Estimated by a model fitted to DFT

PaN(100)/Nb₃Au(100) by ML-r2SCAN+rVV10 -> W_sep 2.7 J/m²
Li(110) on CoO-ended PtCoO2(01−11) (delafossite structure) by ML-r2SCAN+rVV10 (remark: this method has passed no lab check, and failed one on pairs that react) -> W_sep 2.7 J/m²
TaNi₃(001)/Li(110) by ML-r2SCAN+rVV10 -> W_sep 2.4 J/m²
Pm-3m LaB6(111) on P63/mmc Pt2B(0001) by ML-r2SCAN+rVV10 -> W_sep 2.9 J/m²
Pt₃Te₄(0001)/Rb₂S(111) by ML-r2SCAN+rVV10 (remark: this method failed a lab check: work of separation) -> W_sep 0.3 J/m²
P21/m MoTe2(001) on Pnma BaCl2(100) by ML-r2SCAN+rVV10 (remark: this method failed a lab check: work of separation) -> W_sep 0.2 J/m²
TiH₂(112)/cubic GaN(100) by ML-r2SCAN+rVV10 (remark: this method failed a lab check: work of separation) -> W_sep 3.4 J/m²
Mo₂GaC(10-12)/NbIr(110) by ML-r2SCAN+rVV10 -> W_sep 4.3 J/m²
SrPd₂(100)/YPo(100) by ML-r2SCAN+rVV10 -> W_sep 1.6 J/m²
MoC(10-10)/YSF(0001) by ML-r2SCAN+rVV10 (remark: this method failed a lab check: work of separation) -> W_sep 0.5 J/m²
rhombohedral InSe(0001)/RuGe(100) by ML-r2SCAN+rVV10 -> W_sep 0.8 J/m²
Mo₂B(101)/NbO(100) by ML-r2SCAN+rVV10 -> W_sep 4.3 J/m²
P63mc Ru7B3(0001) on Pm-3m RuAl(111) by ML-r2SCAN+rVV10 -> W_sep 4.9 J/m²
Pnma CsPbBr3(010) on Pnnm In4Se3(100) by ML-r2SCAN+rVV10 -> W_sep 0.5 J/m²
Fm-3m Au(111) on Cmcm YGe3(021) by ML-r2SCAN+rVV10 -> W_sep 2.1 J/m²
YB₆(110)/PdGe(111) by ML-r2SCAN+rVV10 -> W_sep 2.4 J/m²
Rh(110)/InTaO₄(110) by ML-r2SCAN+rVV10 (remark: this method failed a lab check: work of separation) -> W_sep 1.6 J/m²
Ti(0001)/TiSi₂(001) (C54 type) by ML-r2SCAN+rVV10 (remark: this method has passed no lab check, and failed one on pairs that react) -> W_sep 4.2 J/m²
Pm-3n Nb3Sn(110) on P4/nmm ZrSiSe(001) by ML-r2SCAN+rVV10 -> W_sep 1.9 J/m²
Al(111)/cubic PbTiO₃(100) by ML-r2SCAN+rVV10 (remark: this method failed a lab check: work of separation) -> W_sep 1.4 J/m²
Fm-3m ZrN(100) on Pm-3m YAg(100) by ML-r2SCAN+rVV10 -> W_sep 2.2 J/m²
SiTe₂(0001)/SrGa₂Te₄(110) by ML-r2SCAN+rVV10 (remark: this method failed a lab check: work of separation) -> W_sep 0.4 J/m²
Cu₂CdSiS₄(110)/AlGaN₂(110) [wurtzite (10-10)] by ML-r2SCAN+rVV10 -> W_sep 0.8 J/m²
Pm-3m LaZn(110) on Pm-3m NbIr3(100) by ML-r2SCAN+rVV10 -> W_sep 4.2 J/m²